README: all listed values are machine-learned estimates of what the stated method would give and should not be cited as calculations or measurements. Some random noise has been added.

With the estimated HSE06 functional, the pair binding strength (energy by which the neutral pair lies below its separate neutral constituents) for interstitial Al and Pt on a host lattice site side by side in silicon works out to 2.47 eV.
Within the estimated HSE06 approximation, the full dissociation energy (cost of separating the cluster into a vacancy and individual dopants, all neutral) for the vacancy-centred As2Bi2V cluster in germanium takes the value about 6.5 eV.
With estimated HSE06, the interstitial trapping energy (energy before capture minus energy after, neutral charge states throughout) for the Mn interstitial added to the SnV complex in Ge (Fd-3m) is 3.4 eV.
Applied to the first-neighbour pair formed by an extra Sc atom between lattice sites and a single C atom replacing O in quartz-type GeO2 (remark: all defects neutral), estimated HSE06 gives the defect-defect binding energy as about 4.8 eV.
When the P_O substitutional defect next to the Ge_In substitutional defect in In2O3 (Ia-3) is treated with estimated HSE06, the defect-pair binding energy (all species neutral, positive for attraction) is 0.7 eV.
For reference, the estimated HSE06 pairing energy (isolated neutral defects minus neutral pair, positive if bound) for the Ag-on-C substitution immediately neighbouring the Mo_C substitutional defect in diamond is about 0.3 eV.
For the Ni(111)/SnO2(100) (rutile structure) stack with 1.1e15 B atoms per square centimetre between the layers (remark: not checked against measurements), the work of separation after relaxation at the estimated r2SCAN level of theory is 2.7 J/m2.
In this work, the pair binding strength (energy by which the neutral pair lies below its separate neutral constituents) for a vacancy on the Ge sublattice with the Zr-on-Si substitution as its nearest neighbour in SiGe (F-43m) at the estimated HSE06 level is 2.6 eV.
The estimated r2SCAN+rVV10 result for the relaxed adhesion energy (work per area to split the interface, minimized over which surface keeps the impurity) of the interface between TiN(001) and baddeleyite-type ZrO2(-111) containing Cl at 0.50 monolayer coverage (remark: this method failed a lab check: a work of adhesion's change between two substrates) is about 0.73 J/m2.
Note that the estimated HSE06 defect-pair binding energy for a pair of adjacent defects in Ge (Fd-3m) comprising Zr on a host lattice site and a single Pd interstitial (remark: all defects neutral) is 1.3 eV.
The pairwise binding energy for TiO2 (P42/mnm) containing the Au interstitial and substitutional H on the O site as nearest neighbours (remark: all defects neutral), according to estimated HSE06, is 2.0 eV.
In the case of an adsorbed Ag atom next to an extra Pt atom on the monolayer in monolayer WSe2, the binding energy (separated minus paired, all defects neutral) from estimated HSE06 is 1.0 eV.
The estimated r2SCAN value of the work of separation for the Ru(0001)/LiF(001) (rock salt structure) boundary decorated with 5.8 N atoms per square nanometre (remark: not checked against measurements) is 0.1 J/m².
The estimated r2SCAN+rVV10 value of the work of adhesion (energy per area to part the interface into relaxed surfaces, leaving the impurity where the energy is lower) for the TiN(001)/Si-ended A15-type V3Si(111) interface after the addition of 4.4 Cl atoms per square nanometre (remark: this method has passed no lab check, and failed one on pairs that react) is 0.5 J/m2.
System: a defect pair in SiGe, ordered as zinc blende (the real alloy is random) with the Au interstitial next to one C atom in an interstitial position; functional: estimated HSE06; binding energy (neutral pair relative to its separate neutral parts, positive if bound): 1.7 eV.
